Compound	Space group	Case	Functional	Remark	Result
amorphous Al20.9Y11.2Si6.6O61.3	-	-	an ML model of a learned potential	-	density 3.6 g/cm³
SrCa2Sn3O9	P4_2/n	-	ML-DFT-HSE06	-	electronic permittivity 3.7
CsKCd2F6	P4/mmm	-	ML-r2SCANh	without LO-TO splitting	highest zone-center phonon frequency 462 cm⁻¹
corundum-type Lu2S3	-	-	ML-DFT-r2SCAN	-	mean lattice thermal conductivity with one isotope of each element at 300 K by the Boltzmann equation in r2SCAN 7 W/(m K)
K2La2Zr3O10	P2_1/c	(11-1)-oriented surface, from the bulk band edges	ML-DFT-HSE06	-	ionization potential 5.9 eV
Al2TeO6	Pnnm	(101)-oriented surface	ML-DFT-r2SCAN	-	ionization potential 7.8 eV
Li6Zn13O16	P-43n	-	ML-DFT-r2SCAN	-	static dielectric constant 9
Tm2Pd2Pb	P4/mbm	-	ML-DFT-r2SCAN	-	plasma frequency 4.5 eV
Ca2ZnN2	I4/mmm	-	ML-DFT-r2SCAN	-	mean lattice thermal conductivity with one isotope of each element at 300 K by the Boltzmann equation in r2SCAN 13 W/(m K)
Ta3Mo4	I4/mmm	-	ML-DFT-r2SCAN	-	estimated band gap 0.0 eV
Ni13Ge3	Im-3m	-	ML-r2SCAN, from the Fermi surface	-	mean plasma frequency 3.0 eV
amorphous zirconium-germanium-selenium-sulfur (20 at.% Zr, 17 at.% Ge, 38 at.% Se and 25 at.% S)	-	-	ML-r2SCAN with HSE06's shift	a learned potential made the glass; this method failed a lab check	estimated Tauc gap 1.7 eV
amorphous Si22Ba8.6B6.7O62.7	-	-	ML-r2SCAN with HSE06's shift	a learned potential made the glass; this method failed a lab check	estimated Tauc gap 6.5 eV
monolayer BiOBr supported on AuIn2(111)	-	-	ML-r2SCAN+rVV10	-	unrelaxed work of separation 0.3 J/m²
KBa2Ge3SbSe	Fmm2	-	ML-r2SCAN+rVV10	-	estimated band gap 0.9 eV
AuSb2 on β-Ga2O3(010)	-	-	ML-DFT-r2SCAN	-	interface energy 1.6 J/m²
NbIr3Ga2	P4/mmm	-	ML-DFT-r2SCAN	-	formation energy -0.6 eV per atom
amorphous La21.8Hf15.2O63	-	-	ML-r2SCAN+rVV10	a learned potential made the glass	formation energy -3.8 eV/atom
NaSn3Te4	Cmmm	-	ML-r2SCAN+rVV10	-	shear modulus 20 GPa
trigonal CaMg2As2(0001) with a hexagonal Zn(0001) overlayer, fit 3	-	-	ML-r2SCAN+rVV10	this method failed a lab check	work of separation 0.8 J/m²
TiAs2O7	C2/c	Al_Ti, at the chemical potential limit most favorable to the defect	ML-r2SCAN with HSE06 band edges	further charges may be stable	formation energy with Fermi level in mid gap 0.6 eV
monolayer HfSe2 on IrO2(110)	-	-	ML-r2SCAN+rVV10 with HSE06 band edges	this method failed a lab check	electron barrier 0.9 eV
TiN(001)/CaWO4(112) stack	-	-	ML-r2SCAN+rVV10 with HSE06 band edges	-	electron barrier 0.6 eV
Nb3Sn2	R-3m	-	ML-DFT-r2SCAN	-	formation energy -0.1 eV per atom
CdGeNP	I212121	Gd on Cd's site, in the growth that favours it most	ML-r2SCAN with HSE06 band edges	further charges may be stable	formation energy with Fermi level in mid gap 1.0 eV
BaV2O6	Pbam	-	ML-r2SCAN+U	-	bulk modulus 80 GPa
Ti4Sn(PO4)6	R-3	-	ML-DFT-r2SCAN	-	shear modulus 52 GPa
orthoferrite TbFeO3	-	-	ML-r2SCAN+U and HSE06	-	electronic permittivity 5.0
tetragonal Bi2OS2(001) with a tetragonal BaNb4O6(001) overlayer	-	-	ML-r2SCAN+rVV10	this method failed a lab check	work of separation 1.1 J/m²
Y3Ni2	R-3	(10-11)-oriented surface	ML-DFT-r2SCAN	-	adsorption energy of O by r2SCAN -3.5 eV
Pt(111) on B-ended TiB2(0001) (aluminium diboride structure)	-	-	ML-r2SCAN+rVV10	this method failed a lab check	work of separation 4.4 J/m²
TaMo3	Imma	neutral Ta vacancy, Ta-rich	ML-DFT-r2SCAN	-	formation energy 4.1 eV